{"compound": "C₂₀H₂₆BiLi₄O₈", "space_group": "P-1, triclinic", "method": "ML-r2SCAN+rVV10", "electron density of states mass [m_e]": 9}
{"compound": "Ba₃As₄", "space_group": "Fdd2, orthorhombic", "method": "ML-r2SCAN+rVV10", "electron density of states mass [m_e]": 1.0}
{"compound": "C₂₄H₂₂Ir₈O₈Zn", "space_group": "P-1, triclinic", "method": "ML-r2SCAN+rVV10", "electron density of states mass [m_e]": 5}
{"compound": "CsS₂IO₈", "space_group": "Pc, monoclinic", "method": "ML-r2SCAN", "electron density of states mass [m_e]": 7}
{"compound": "VCrCsI₆", "space_group": "P312, trigonal", "method": "ML-r2SCAN+U+rVV10", "electron density of states mass [m_e]": 6}
{"compound": "NbTbBa₂O₆", "space_group": "Fm-3m, cubic", "method": "ML-r2SCAN", "electron density of states mass [m_e]": 2.6}
{"compound": "VSn₂Ba₃O₉", "space_group": "Cm, monoclinic", "method": "ML-r2SCAN+U", "electron density of states mass [m_e]": 6}
{"compound": "Ge₁₈H₁₀Cl₂N₂O₂", "space_group": "P-1, triclinic", "method": "ML-r2SCAN+rVV10", "electron density of states mass [m_e]": 1.3}